Estimated by a model fitted to DFT

surrogate HSE06 gives vacancy-assisted diffusion of substitutional zinc on carbon sites in SiC [#216] (3C, q=-4) a migration barrier of 4.82 eV.
surrogate HSE06 gives Re on Ga's site next to interstitial Li in β-Ga2O3 [C2/m] a binding energy E_b for (Re(Ga)-Liᵢ)⁺ from Re(Ga)⁰ + Liᵢ⁺ (> 0 is attractive) of 0.1 eV.
ML-estimated HSE06 predicts that In on W's site next to Ti on W's site in 2H-WSe2 [P63/mmc] has a binding energy E_b for (In(W)-Ti(W))³⁻ from In(W)²⁻ + Ti(W)⁻ (> 0 is attractive) of -0.71 eV.
estimated HSE06 gives the zirconium–carbon complex (Zr(B)–C(B)) in zinc-blende BAs a binding energy E_b for (C(B)-Zr(B))⁺ from C(B)⁰ + Zr(B)⁺ (> 0 is attractive) of 0.37 eV.